Task: estimate the ML-r2SCAN+U+rVV10 result for Na3FeCl6 (P63/m).
Answer: shear modulus G 10 GPa

Task: estimate the ML-r²SCAN result for the (114) surface of Mg5Te4Se (I4/mmm).
Answer: specific surface energy 0.3 J m⁻²

Task: estimate the ML-r2SCAN+rVV10 with HSE06 band edges result for Nb(110) on top of CuCl(100) (remark: this method failed a lab check).
Answer: ΦBn 1.4 eV

Task: estimate the ML-r²SCAN result for Cu16Ni47Ca (I4/mmm).
Answer: shear modulus G 83 GPa

Task: estimate the ML-r²SCAN result for Be2Ge3B8S20 (P1).
Answer: r2SCAN electronic dielectric constant 6.3

Q: What does ML-r2SCAN+rVV10 give for Ni6Nb2Be3Sb2P10 (P4/mmm)?
A: The formation energy from the elements is -0.5 eV atom⁻¹.

Q: What does ML-r2SCAN+rVV10 give for glassy In22Se36Te42 (remark: a learned potential made the glass)?
A: The Young modulus is 24 GPa.

Task: estimate the ML-r²SCAN result for the La–Zn antisite pair in Zn3La (Fm-3m) (charge: 0).
Answer: defect formation energy E_form of a closely spaced antisite pair 2.4 eV

Q: What does ML-r2SCAN+rVV10 give for BaZn15Ga2GeS20 (P63/mmc)?
A: The directionally averaged lattice thermal conductivity κl at 300 K for a monoisotopic composition (Peierls–Boltzmann equation, r2SCAN) is 2.2 W/(m·K).

Q: What does ML-r2SCAN with HSE06's shift give for amorphous Ge26As6Si7Te61 (remark: a learned potential made the glass; this method failed a lab check)?
A: The predicted Tauc gap is 0.6 eV.

Q: What does ML-r2SCAN+rVV10 give for YSn5Se6 (C2/m)?
A: The plasma energy ħω_p is 2.6 eV.

Task: estimate the ML-r2SCAN+rVV10 result for the K(110)/β-NaFeO2-type LiGaO2(010) interface (remark: this method failed a lab check).
Answer: interface separation energy 0.8 J m⁻²

Q: What does ML-r2SCAN+rVV10 give for Pmn21 Ag3AsS4(010) on Fd-3m Bi2Ru2O7(100) (remark: this method failed a lab check)?
A: The work of separation per unit area is 0.7 J m⁻².

Q: What does ML-r²SCAN give for the Ni–Sc antisite pair in ScNi (Pm-3m) (charge: 0)?
A: The defect formation energy E_form of a closely spaced antisite pair is 3.1 eV.

Task: estimate the ML-r2SCAN with HSE06 band edges result for the AlGaAs2(001)/NbB interface (remark: this method failed a lab check).
Answer: ΦBn 0.9 eV

Q: What does ML-r2SCAN+rVV10 give for glassy La0.45Hf0.29Ti0.14Ta0.12O1.835 (remark: a learned potential made the glass)?
A: The E_form is -3.6 eV atom⁻¹.

Q: What does ML-G0W0 with spin-orbit coupling give for NaSbMgSe3 (Cm)?
A: The predicted energy band gap is 1.8 eV.

Task: estimate the ML model of a learned potential result for glassy Ge28Se49Te23.
Answer: density 4.4 g/cm^3

Task: estimate the ML-r2SCAN+rVV10 result for Ba2OSe (P4/mmm).
Answer: hole effective mass mh* 0.8 m₀

Task: estimate the ML-r2SCAN+rVV10 with HSE06 band edges result for Nd on Na's site in KNaTe (Pnma) (in the growth that favours it most) (remark: further charges may be stable).
Answer: formation energy (EF = Eg/2) 0.1 eV

Task: estimate the ML-r2SCAN+rVV10 result for a neutral sulfur-site vacancy in MoW3Se4S4 (P3m1) (S-rich chemical potentials).
Answer: E_form 3.5 eV

Task: estimate the ML-GGA-PBEsol result for the (10-1) surface of Ge3MoN4 (P-1).
Answer: vacuum work function 4.4 eV

Task: estimate the ML-r2SCAN+rVV10 with HSE06 band edges result for a tellurium-site vacancy in SnHfTe3 (P3_1) (defect formation energy minimized over growth conditions) (remark: further charges may be stable).
Answer: formation energy (EF = Eg/2) 2.0 eV

Q: What does ML-r²SCAN give for the (211) surface of YPd3Se4 (Pm-3n)?
A: The vacuum work function is 5.0 eV.